{"compound": "YIn3/β-Ga2O3(100) metal-semiconductor junction", "method": "ML-DFT-r2SCAN", "specific interface energy γi [J/m^2]": -2.76}
{"compound": "Na2NiBr4", "space_group": "Fd-3m", "system": "(310) face", "method": "ML-DFT-r2SCAN", "surface energy γ [J/m^2]": 0.22}
{"compound": "BaB56C8", "space_group": "P1", "method": "ML-DFT-HSE06", "high-frequency dielectric constant": 7.22}
{"compound": "amorphous Si–La–Sr–O (14.8 at.% Si, 14.8 at.% La, 9.3 at.% Sr and 61.1 at.% O)", "method": "ML-DFT-r2SCAN", "remark": "a learned potential made the glass", "predicted band gap including tail states [eV]": 4.28}
{"compound": "Pd2IS3", "space_group": "P-1", "system": "(212) face", "method": "ML-DFT-r2SCAN", "vacuum work function [eV]": 5.51}
{"compound": "stack with a mixed oxide of gallium (50%) and cesium (50%) between amorphous SiO2 and amorphous HfO2", "method": "ML-DFT-r2SCAN", "remark": "a learned potential made the glass; this method failed a lab check; the HfO2 is largely crystalline", "ΔVth [V]": -1.071}
{"compound": "Im-3m Nb(110) on I4/mmm Ba2ZrO4(001), fit 2", "method": "ML-r²SCAN+rVV10 with HSE06 band edges", "remark": "this method failed a lab check", "barrier height ΦBn [eV]": 0.33}
{"compound": "Y2I2Cl", "space_group": "C2/m", "method": "ML-optB86b-vdW", "formation energy [eV per atom]": -1.46}
{"compound": "Bi2Te2S", "space_group": "R3m", "system": "(01-15) face", "method": "ML-r²SCAN+rVV10", "surface energy γ [J/m^2]": 0.43}
{"compound": "AlAsSb (Sb content 25%)/ZnSe heterojunction, pseudomorphic on InP(001)", "method": "ML-HSE06 + SOC", "remark": "this method failed a lab check", "valence-band edge of AlAs0.75Sb0.25 above that of ZnSe [eV]": 0.69}
{"compound": "amorphous AsSbTe (atomic ratio As:Sb:Te = 47:10:43)", "method": "ML-r²SCAN+rVV10", "remark": "a learned potential made the glass", "mass density (ρ) [g/cm3]": 5.44}
{"compound": "ErNbAl5Ni4Pt7", "space_group": "P4/mmm", "method": "ML-DFT-r2SCAN", "compression modulus [GPa]": 200}